{"compound": "palladium ditelluride contact to monolayer tin disulfide", "method": "ML-r²SCAN+rVV10", "unrelaxed work of separation [J/m²]": 0.2}
{"compound": "Sc3Ti3Be6N5", "space_group": "Cmm2", "method": "ML-r2SCAN", "formation energy [eV/atom]": -1.2}